Within ML-r²SCAN, ErCo3P2 (space group Pmmn) is found to have an intrinsic resistivity at 300 K of 61 μΩ-cm.
Within ML-r²SCAN, Y2Zr2N3 (space group C2/m, no. 12) is found to have an intrinsic resistivity at 300 K of 47 μΩ-cm.
Ca3N (space group P63/mcm, no. 193) was studied in ML-r²SCAN, where its intrinsic resistivity at 300 K equals 10.0 μΩ-cm.
Within ML-r²SCAN, Zr4AlP4 (space group Pnma, no. 62) is found to have an intrinsic resistivity at 300 K of 56 μΩ-cm.
Hf2Si (dihafnium silicide) (space group P-4n2, no. 118) was studied in ML-r²SCAN, where its intrinsic resistivity at 300 K equals 40.7 μΩ-cm.
NbCuAl2 (space group P4/mmm, no. 123) was studied in ML-r²SCAN, where its intrinsic resistivity at 300 K equals 7.9 μΩ-cm.
Within ML-GGA-PBEsol, Hf2Ti3W2N8 (space group P63/mmc, no. 194) is found to have an intrinsic resistivity at 300 K of 67 μΩ-cm.
Within ML-r²SCAN, Al9Cr16Ni3W2 (space group C2/m, no. 12) is found to have an intrinsic resistivity at 300 K of 81 μΩ-cm.